The following values are all machine-learning estimates of the named functional's results, rather than calculations or measurements. Some random noise has been added.

Applied to B-terminated aluminium diboride-structured TiB₂(0001) covered first with 5.5 atoms/nm² of H and then with Mo(110) (remark: this method has passed no lab check, and failed one on pairs that react), ML-predicted r2SCAN+rVV10 gives the relaxed interfacial work of separation as 5.4 J/m².
Evaluating the segregation energy per atom (most stable interface position minus a position inside the semiconductor) for interstitial Hf at the Cd (hcp)/Si(110) interface (remark: an idealized interface) with ML-predicted r2SCAN meta-GGA gives about -1.72 eV.
The work of separation after relaxation for Al-terminated 211 MAX-structured V₂AlC(0001) covered first with H at 0.57 monolayer coverage and then with Ca(111) (remark: this method has passed no lab check, and failed one on pairs that react), according to ML-predicted r2SCAN+rVV10, is about 1.70 J/m².
Evaluating the binding energy (positive if they attract) (between neutral defects) for Si on O's site next to interstitial Sc in HfZrO4 (Pc, an ordered alloy) with ML-predicted HSE06 hybrid DFT gives 1.5 eV.
For the total binding energy (neutral cluster relative to all its separate neutral parts, positive if bound) for the vacancy-centred Bi2ZnV cluster in Si-I, the ML-predicted HSE06 hybrid DFT value is 5.9 eV.
As for the Ba<sub>Si</sub>–Nb<sub>Ge</sub> pair in zincblende Si<sub>0.5</sub>Ge<sub>0.5</sub> (long-range-ordered alloy), the E<sub>bind</sub> for neutral pair from neutral constituents (energy released on pairing) with ML-predicted HSE06 hybrid DFT comes out at about 3.3 eV.
The impurity-modified work of separation that ML-predicted r2SCAN meta-GGA assigns to Rh(111)/TiO₂(101) (rutile type) with Mg at an areal density of 3.0 nm^-2 between film and substrate (remark: not checked against measurements) is about 1.16 J/m².
ML-predicted HSE06 hybrid DFT predicts the E_b (isolated defects minus complex) for neutral defects for the complex formed by platinum in an interstitial position and boron at a substitutional site in C (Fd-3m) to be about 5.4 eV.
With exchange and correlation described by ML-predicted HSE06 hybrid DFT, the attachment energy (one extra neutral interstitial joining a neutral cluster, positive if bound) for a vacancy decorated with two As on adjacent substitutional sites in diamond-cubic germanium after capturing the Ru_i defect is 3.2 eV.
Evaluating the best-site segregation energy for a substitutional N atom at the interface of HfOs (relaxed from COD 1523505) on Si(110) (remark: an idealized interface) with ML-predicted r2SCAN meta-GGA gives about -2.65 eV.
The ML-predicted HSE06 hybrid DFT result for the complex binding energy (positive means attraction) for neutral defects of Na(Ga)–B(i) in GaSb-I is 3.2 eV.
